These calculated values have been blurred a little, so none is exact

At the approximate HSE06 level, a native carbon interstitial in diamond (carbon) shows a (-/0) level relative to the valence band maximum of 4.06 eV.

At the approximate HSE06 level, substitutional yttrium on the hafnium site adjacent to substitutional barium on the hafnium site in baddeleyite-type hafnium oxide (remark: Ba_Hf–Y_Hf(0) has rearranged away from the named sites; the host may rearrange around Ba_Hf–Y_Hf(0); Ba_Hf–Y_Hf(-1) has rearranged away from the named sites; the host may rearrange around Ba_Hf–Y_Hf(-1)) shows a (-/0) level relative to the valence band maximum of 0.66 eV.

According to approximate HSE06, interstitial hydrogen adjacent to substitutional calcium on the yttrium site in cubic yttrium oxide [No. 206] has a (2-/0) level relative to the valence band maximum of 4.03 eV.

At the approximate HSE06 level, interstitial oxygen adjacent to substitutional oxygen on the nitrogen site in β-silicon nitride shows a (3-/-) level relative to the valence band maximum of 5.5 eV.

At the approximate HSE06 level, Sr on Hf's site next to Ti on Hf's site in HfZrO4 [Pc] (an ordered alloy) (remark: the host may rearrange around Sr_Hf–Ti_Hf(+1); a lower state of Sr_Hf–Ti_Hf(+1) may be missing; the host may rearrange around Sr_Hf–Ti_Hf(0)) shows a (0/+) level relative to the valence band maximum of 0.82 eV.

At the approximate HSE06 level, an oxygen vacancy adjacent to substitutional fluorine on the oxygen site in alpha-alumina [No. 167] shows a (2+/3+) level relative to the valence band maximum of 3.43 eV.

According to approximate HSE06, Zn on Ga's site next to a vacancy of Ga in InGaZnO4 [P2/m] (an ordered alloy) (remark: the host may rearrange around Zn_Ga–v_Ga(0); the host may rearrange around Zn_Ga–v_Ga(-1)) has a (-/0) level relative to the valence band maximum of 1.74 eV.

At the approximate HSE06 level, Fe on Ga's site next to N on O's site in β-Ga2O3 [C2/m] (remark: Fe_Ga–N_O(+2) has rearranged away from the named sites; the host may rearrange around Fe_Ga–N_O(+2)) shows a (+/2+) level relative to the valence band maximum of 1.15 eV.

At the approximate HSE06 level, substitutional manganese on the gallium site adjacent to substitutional carbon on the nitrogen site in gallium nitride (GaN) shows a (-/0) level relative to the valence band maximum of 1.94 eV.

At the approximate HSE06 level, substitutional silicon on the lanthanum site adjacent to substitutional fluorine on the oxygen site in hexagonal lanthanum oxide [No. 164] (remark: some electrons of F_O–Si_La(-5) may be the host's own; F_O–Si_La(-5) may not be converged; the host may rearrange around F_O–Si_La(-5)) shows a (5-/0) level relative to the valence band maximum of 4.66 eV.

According to approximate HSE06, Ti on In's site next to Zn on In's site in bixbyite In2O3 [Ia-3] (remark: the host may rearrange around Ti_In–Zn_In(+2)) has a (+/2+) level relative to the valence band maximum of 0.12 eV.

According to approximate HSE06, Ge on Al's site next to a vacancy of N in wurtzite AlN [P63mc] has a (0/+) level relative to the valence band maximum of 3.57 eV.